A neutral platinum vacancy in tetragonal Al6PtSr [P4/mmm, tetragonal] (platinum-rich environment) was studied in ML-DFT (r2SCAN), where its formation energy equals 4.32 eV.

orthorhombic Fe4Ga3BBr24 [Pna21, orthorhombic] (absolute temperature 300 K) was studied in ML-r²SCAN+U, where its isotopically pure lattice thermal conductivity equals 0.277 W/(m K).

a-Ta31As12Te57 was studied in ML-r²SCAN with HSE06's shift (remark: a learned potential made the glass; this method failed a lab check), where its estimated optical band gap (Tauc) equals 1.35 eV.

Within ML-r²SCAN+rVV10 with HSE06 band edges, a Ca(001)/wurtzite-structured ZnO(10−10) stack is found to have a Schottky barrier to the conduction band of -0.46 eV.

Within ML-DFT (r2SCAN), Na3Li2FeB21 [Pmma] is found to have a plasma energy of 1.66 eV.

MgMoO4 [P2/c] was studied in ML-HSE06 with spin-orbit coupling where it matters, averaged at 300 K, over all directions, where its average hole effective mass (HSE06) equals 2.90 m_e.

Within ML-DFT (r2SCAN), triclinic Ga2Mg6Hf10B2N7 [P1, triclinic] is found to have an estimated band-gap energy of 0.00 eV.

Within ML-r²SCAN+rVV10, MgI2 [P42/nmc] is found to have an E_f of -1.18 eV/atom.

hexagonal SnIn5Ba5 [P-6m2, hexagonal] was studied in ML-DFT (r2SCAN), where its plasma energy equals 1.93 eV.

The (100) surface of RaPt2S4 [P21/m] was studied in ML-DFT (r2SCAN), where its IP equals 4.34 eV.

Within ML-DFT (r2SCAN), dilute-limit Mg incorporation in hexagonal Zr (zirconium) [P63/mmc, hexagonal] is found to have a dissolution energy from the elemental solute of 0.23 eV.

a-(Ga2O3)0.63(Nb2O5)0.37 was studied in ML-r²SCAN with HSE06's shift (remark: a learned potential made the glass; this method failed a lab check), where its estimated optical band gap (Tauc) equals 4.40 eV.

Within ML-hybrid DFT (HSE06), O on P's site in SrCaP2 [P-62m] (remark: further charges may be stable) is found to have a (−/0) CTL above the VBM of 0.24 eV.

rhombohedral Sn2InNa3Sb6 [R32, rhombohedral] was studied in ML-DD-RSH-CAM with spin-orbit coupling, where its estimated band-gap energy equals 0.62 eV.

the interface between ZrC and 6H-SiC(000-1) was studied in ML-DFT (r2SCAN), where its specific interfacial energy equals 1.96 J m-2.

Within ML-DFT (r2SCAN), cubic Cu5MgO8 [F-43m, cubic] is found to have an electrical resistivity at 300 K of 55 micro-ohm cm.